At the ML-r2SCAN+rVV10 level, Sc2InC (space group P63/mmc) shows a bulk modulus B of 88 GPa.

According to ML-r2SCAN+rVV10, orthorhombic BeGeN2 (space group Pmc2_1) has a bulk modulus B of 215 GPa.

At the ML-r2SCAN level, monoclinic Ni2RhCu2 intermetallic (space group C2/m) shows a bulk modulus B of 199 GPa.

According to ML-r2SCAN, tetragonal YMg4Pt2 intermetallic (space group P4_2/mnm) has a bulk modulus B of 78 GPa.

At the ML-r2SCAN+rVV10 level, CsBi2Cl7 (space group Cmmm) shows a bulk modulus B of 24 GPa.

At the ML-r2SCAN level, monoclinic Sr4As2TaSe (space group P2/m) shows a bulk modulus B of 37 GPa.

According to ML-r2SCAN, Ta4NbOs3 (space group Pmmm) has a bulk modulus B of 279 GPa.

At the ML-r2SCAN level, triclinic Ba2Ag2CuO2Se2 (space group P-1) shows a bulk modulus B of 59 GPa.

At the ML-r2SCAN level, orthorhombic barium osmium oxide (BaOsO5) (space group Imm2) shows a bulk modulus B of 35 GPa.

At the ML-r2SCAN level, tetragonal Sn2MoIrRh2 intermetallic (space group P-4m2) shows a bulk modulus B of 191 GPa.

According to ML-r2SCAN, RhSi12As6 (space group I-4m2) has a bulk modulus B of 79 GPa.

According to ML-r2SCAN, cubic K2LiSb3O9 (space group Pn-3) has a bulk modulus B of 94 GPa.

According to ML-r2SCAN, tetragonal magnesium platinum germanide (Mg4Pt7Ge6) (space group I4/m) has a bulk modulus B of 133 GPa.

According to ML-r2SCAN+rVV10, Sr3TlIn27As30 (space group Pccn) has a bulk modulus B of 55 GPa.

At the ML-r2SCAN level, monoclinic MnNi2Pd8 intermetallic (space group C2/m) shows a bulk modulus B of 173 GPa.

According to ML-r2SCAN, rhombohedral Ca2Rh3Pd intermetallic (space group R3m) has a bulk modulus B of 127 GPa.

At the ML-r2SCAN level, NaAl31N8As24 (space group R3m) shows a bulk modulus B of 90 GPa.

At the ML-r2SCAN level, monoclinic Ba3Sr2Pt2 intermetallic (space group C2/m) shows a bulk modulus B of 19 GPa.

At the ML-r2SCAN level, tetragonal Mg5Ga4Al4 intermetallic (space group I4/m) shows a bulk modulus B of 60 GPa.

At the ML-r2SCAN level, Th2CBi2 (space group R-3m) shows a bulk modulus B of 32 GPa.

At the ML-r2SCAN+rVV10 level, hexagonal lanthanum lead iodide (La5Pb3I) (space group P6_3/mcm) shows a bulk modulus B of 51 GPa.

According to ML-r2SCAN+rVV10, Si3SnTe4Se4 (space group Pca21) has a bulk modulus B of 16 GPa.

At the ML-r2SCAN level, hexagonal holmium gold germanide (HoAuGe) (space group P6_3mc) shows a bulk modulus B of 102 GPa.

At the ML-r2SCAN+U level, trigonal Ba3Na5V5Cd2F30 (space group P312) shows a bulk modulus B of 54 GPa.

At the ML-r2SCAN+rVV10 level, trigonal RhIrGa intermetallic (space group P3m1) shows a bulk modulus B of 261 GPa.

According to ML-r2SCAN+rVV10, monoclinic Li3Zr2Ir4Nb12 intermetallic (space group Pm) has a bulk modulus B of 168 GPa.

At the ML-r2SCAN+rVV10 level, orthorhombic MgV2O6 (magnesium metavanadate) (space group Ccce) shows a bulk modulus B of 66 GPa.

According to ML-r2SCAN, hexagonal HfAuZr intermetallic (space group P-62m) has a bulk modulus B of 135 GPa.

According to ML-r2SCAN, rhombohedral calcium zirconium oxide (Ca2Zr3O8) (space group R-3m) has a bulk modulus B of 118 GPa.

At the ML-r2SCAN+rVV10 level, triclinic molybdenum sulfide (Mo3S7) (space group P-1) shows a bulk modulus B of 43 GPa.

At the ML-r2SCAN+rVV10 level, monoclinic Mg3Te2Se (space group Cc) shows a bulk modulus B of 42 GPa.

At the ML-r2SCAN level, trigonal lithium antimonide (Li5Sb4) (space group P-3m1) shows a bulk modulus B of 30 GPa.